# Properties predicted by machine learning (not calculations)

Within ML-r2SCAN+rVV10 shifted to the HSE06 gap, Th₃SbAs₃ (P4̄, No. 81) is found to have a birefringence at long wavelengths of 0.07. Within ML-r2SCAN shifted to the HSE06 gap, RbCrSe₂O₈ (P3̄, No. 147) is found to have a birefringence at long wavelengths of 0.013. HoCo₃Ca₆S₁₂ (P1̄, No. 2) was studied in ML-r2SCAN+U shifted to the HSE06 gap, where its birefringence at long wavelengths equals 0.3. CaRhF6 (C2/m) was studied in ML-r2SCAN+rVV10 shifted to the HSE06 gap, where its birefringence at long wavelengths equals 0.07. Within ML-r2SCAN shifted to the HSE06 gap, MoLi₄O₅ (P1̄, No. 2) is found to have a birefringence at long wavelengths of 0.12. Within ML-r2SCAN shifted to the HSE06 gap, Sr₃P₁₈W₂O₄₈ (P2₁/c, No. 14) is found to have a birefringence at long wavelengths of 0.021. Within ML-r2SCAN shifted to the HSE06 gap, ZrCdKF₇ (Cmcm, No. 63) is found to have a birefringence at long wavelengths of 0.012. Within ML-r2SCAN shifted to the HSE06 gap+SOC, GaNbO4 (I41/a) is found to have a birefringence at long wavelengths of 0.10.